Formula; Space group; Theory; Conduction-band effective mass [m₀]
HgW2Se2S2; P6_3/mmc; ML-r2SCAN, without spin-orbit coupling, over all directions; 0.4
InCoO3; Cmcm; ML-r2SCAN+U; 0.6
KBaRhH6; F-43m; ML-r2SCAN meta-GGA; 0.8
BaSrZr2N4; P4mm; ML-r2SCAN meta-GGA; 0.4
HgSnF6; R-3; ML-r2SCAN meta-GGA; 0.5
Ba2SrV3Se3O18; Cm; ML-r2SCAN+U; 11
C3H10I3NO3Pb; C2; ML-r2SCAN+rVV10; 0.6
NaCaLuF6; Imm2; ML-r2SCAN meta-GGA; 0.6
KRb4Ni2As2S8; Pmmn; ML-r2SCAN meta-GGA; 6
HCdBO3; P-6; ML-r2SCAN meta-GGA; 0.4
Fe(OH)2F; P-1; ML-r2SCAN meta-GGA; 16
Zr9H12ClCuN5O6; P-1; ML-r2SCAN+rVV10; 5
Ba8Bi16O47S; Cm; ML-r2SCAN meta-GGA; 0.6
Ba2CoTeO6; Fm-3m; ML-r2SCAN+U; 0.4
TeF5; C2/c; ML-r2SCAN+rVV10; 2.3
Sr2Be6NiN6; P-1; ML-r2SCAN meta-GGA; 2.1
La6US12; R-3; ML-r2SCAN meta-GGA; 22
BeGaBSe4; I-4; ML-r2SCAN+rVV10; 0.4
Cs7Sr3Be7In2As11; P3; ML-r2SCAN+rVV10; 0.5
Ge2SiS6; I2_12_12_1; ML-r2SCAN, without spin-orbit coupling, over all directions; 0.9
InSnPSe; P6_3mc; ML-HSE06 with spin-orbit coupling where it matters, over all directions; 0.26
CsCuNpTe3; Cmcm; ML-r2SCAN+rVV10; 3
Cu(SeO2)2(AsF6)2; C2; ML-r2SCAN meta-GGA; 32
Ag2MgNi4(AsO4)6; P1; ML-r2SCAN+U; 7